Estimates from a network trained on simulations for materials that may not exist (not calculations):

| crystal | symmetry | theory | result |
|---|---|---|---|
| tetragonal Tl3MgF6 | #87 | ML-r2SCAN+U shifted to the HSE06 gap | direct optical absorption coefficient α at λ = 589 nm 0.0 per μm |
| Ga2Fe4O9 | P-3c1 | ML-r2SCAN+U | largest magnetic moment from the spin density integrated over an atomic sphere 3.97 μB |
| orthorhombic NiPt2 | #71 | ML-r²SCAN | Debye temperature (ΘD) 309 K |
| Th2Zn3Ga4Al | P-4m2 | ML-r²SCAN | electronic density of states at the Fermi level N(EF) 0.234 per eV per atom |